amorphous P16Te84 was studied in ML-r2SCAN+rVV10 (remark: a learned potential made the glass), where its volumetric mass density equals 5.41 g cm⁻³. Within ML-r2SCAN+rVV10 with HSE06 band edges, Nd_Cd in tetragonal AgCuCdSnS4 (I-4, tetragonal) (growth conditions giving the lowest defect formation energy) (remark: further charges may be stable) is found to have an energy of defect formation with the Fermi level at the gap centre of 1.21 eV. Within ML-DFT-r2SCAN, Co and Mn on each other's sites in MnCoV2 (P4/mmm) (charge: 0) is found to have a formation energy of a pair of neighbouring anti-site defects of 0.05 eV. Within ML-r2SCAN+rVV10, Pm-3m ScPt3(110) on F-43m CdSe(110) (remark: this method failed a lab check) is found to have a work of separation W_sep of 1.92 J m⁻². Within ML-DFT-r2SCAN, the (021) surface of ScMg2In (Cmme) is found to have a work function of 3.61 eV. Within ML-DFT-r2SCAN, amorphous ZrO2 covered by crystalline NbRuN2 (remark: a learned potential made the glass) is found to have a work of adhesion W_ad for rigid separation of 2.20 J m⁻². amorphous Si87La13 oxynitride with 9% N was studied in ML-DFT-r2SCAN (remark: a learned potential made the glass), where its predicted electronic gap counting tail states equals 3.80 eV. Within ML-r2SCAN+rVV10, melt-quenched amorphous gallium-arsenic-selenium (62 at.% Ga, 24 at.% As and 14 at.% Se) (remark: a learned potential made the glass) is found to have a Young's modulus E of 63 GPa.